README: all listed values are machine-learned estimates of what the stated method would give and should not be cited as calculations or measurements. Some random noise has been added.

The value we adopt for the estimated r2SCAN relaxed separation energy per unit area of the interface between Ag(111) and Ru-terminated caesium chloride-type RuSi(111) containing an amount of H equivalent to 1/2 ML (remark: not checked against measurements) is 1.85 J/m2.
System: Rh(111) on rock salt-type LiF(110) with C at a coverage of 0.77 ML trapped beneath the film (remark: this method failed a lab check: a work of adhesion's change between two substrates); functional: estimated r2SCAN+rVV10; interfacial work of separation (both surfaces relaxed, impurity retained by the one that binds it more strongly): about 0.59 J/m2.
The impurity-modified work of separation obtained with estimated r2SCAN+rVV10 for the Co(0001)/wolframite-type MgWO₄(010) boundary decorated with H at an areal density of 5.8 nm^-2 (remark: this method failed a lab check: a work of adhesion's change between two substrates) is about 0.55 J/m2.
For a system consisting of Ag(001) on Ta-terminated TaN(0001) (ε-TaN type) with H at a coverage of 0.40 ML where the two meet (remark: not checked against measurements), the estimated r2SCAN interfacial work of separation is 2.1 J/m2.
Our estimated r2SCAN estimate of the work of separation after relaxation for a layer of Sr(111) on a substrate of anti-CdI2-type Ta₂C(01-11) with 5.0e14 O atoms per square centimetre sandwiched between them (remark: not checked against measurements) is 1.3 J/m2.
The estimated r2SCAN functional places the relaxed film-substrate work of separation for In(101) bonded to Ta-terminated ε-Fe2N-type Ta₂N(0001) with 9.1e14 atoms/cm² of Al in between (remark: not checked against measurements) at about 1.78 J/m2.
Estimated separation energy per unit area (after relaxation, impurity kept on the side that minimizes the energy) for a film of Ru(0001) on C-terminated tungsten carbide-type WC(0001) with C at 0.46 monolayer coverage at the interface (remark: this method has passed no lab check, and failed one on pairs that react) (estimated r2SCAN+rVV10): 3.28 J/m2.
The relaxed interfacial work of separation that estimated r2SCAN assigns to Ir(111) on O-terminated delafossite-type PtCoO₂(0001) with S at 0.86 monolayer coverage trapped beneath the film (remark: not checked against measurements) is about 0.37 J/m2.
